Estimates, from a fitted model

# ML-estimated Debye temperature [K]; ML-estimated Young modulus [GPa]
Ca3VCr3CdN4 443 173
VPt2B2 333 246
Ca1.4Ni12.6As7 337 143
TmSbPd 269 121
CrRh2P2 371 225
AgAs2 215 63
CeSi3Au 329 140
W3Sn5 284 173
Mn0.22Fe0.78B2 777 325
DyOsAl 259 144
Rb3MnO8 228 29.7
In0.58Pd0.42 247 116
Au3DyBi2 137 59
Mn2.66B2Pt0.5Rh4.5 354 227
Ca2Ru5B4 (space group Fmmm) 421 210
SrGd4P12 328 99